Surrogate-model predictions for real and hypothetical materials.

We ran ML-r2SCAN on a learned potential's paths on Bi vacancy hopping in BiIn5Ca2 (Pbam) (path: the easiest) and found that its migration energy barrier is 0.89 eV. We ran ML-r2SCAN on a learned potential's paths on interstitial Ca (Ca(i)) diffusion in Bi2CaO6 (Aem2) (ion charge: 2, path: the easiest) and found that its migration energy barrier is 0.80 eV. We ran ML-r2SCAN on a learned potential's paths on Ge vacancy hopping in Ni6Ti4Ta9Ge5 (P1) (path: the easiest) and found that its migration energy barrier is 2.15 eV. We ran ML-HSE06 on a learned potential's paths on Na migration by the interstitial mechanism in NaInSe2 (I-42d) (charge: 1, path: the easiest) and found that its migration energy barrier is 0.19 eV. When interstitial Ga (Ga(i)) diffusion in GaP2 (C2/c) (ion charge: 2, path: the easiest) is calculated with ML-HSE06 on a learned potential's paths, the migration energy barrier is 0.59 eV. When Sb migration by the interstitial mechanism in Cs3ZrSbO6 (P63/mmc) (charge: 1, path: the easiest) is calculated with ML-HSE06 on a learned potential's paths, the migration energy barrier is 0.99 eV. We ran ML-r2SCAN on a learned potential's paths on interstitial Ge (Ge(i)) diffusion in ordered Ba1.5Ca1.5Ge5 (P-31m) (path: the easiest) and found that its migration energy barrier is 0.57 eV. When Ac vacancy hopping in Ac2Si2O7 (P-1) (ion charge: 3, path: the easiest) is calculated with ML-r2SCAN on a learned potential's paths, the migration energy barrier is 2.53 eV. When Co vacancy hopping in pentlandite-type Co9Se8 (ion charge: 3, path: the easiest) is calculated with ML-r2SCAN+rVV10 on a learned potential's paths, the migration energy barrier is 1.54 eV. When interstitial O (O(i)) diffusion in cubic MoNiSr2O6 (path: the easiest) is calculated with ML-r2SCAN+U on a learned potential's paths, the migration energy barrier is 1.01 eV. We ran ML-r2SCAN on a learned potential's paths on interstitial Au (Au(i)) diffusion in Au3Sc (I4/mmm) (path: the easiest) and found that its migration energy barrier is 0.07 eV. We ran ML-HSE06 on a learned potential's paths on Mo vacancy hopping in MoPO4 (C2/c) (ion charge: 2, path: the easiest) and found that its migration energy barrier is 2.30 eV. We ran ML-r2SCAN on a learned potential's paths on Ba vacancy hopping in AgBa5Si2 (I4/mcm) (path: the easiest) and found that its migration energy barrier is 0.42 eV. When Cu vacancy hopping in Ac2GaCu (I-42d) (ion charge: 1, path: the easiest) is calculated with ML-HSE06 on a learned potential's paths, the migration energy barrier is 0.99 eV. We ran ML-r2SCAN+rVV10 on a learned potential's paths on interstitial Mg (Mg(i)) diffusion in MnMgSe2 (Pna21) (ion charge: 2, path: the easiest) and found that its migration energy barrier is 0.54 eV. We ran ML-r2SCAN on a learned potential's paths on Cu vacancy hopping in InZn2CuS4 (I-42m) (ion charge: 2, path: the easiest) and found that its migration energy barrier is 1.59 eV.